Values estimated by a neural network for real and hypothetical materials (not simulated directly):

With ML-r2SCAN, we obtain for W4AuN2 (tungsten gold nitride) [P63/mmc, hexagonal] a ΔE_f of -0.12 eV per atom. With ML-r²SCAN+rVV10, we obtain for Ta3Se7 (tantalum selenide) [Pmmn, orthorhombic] a ΔE_f of -0.84 eV per atom.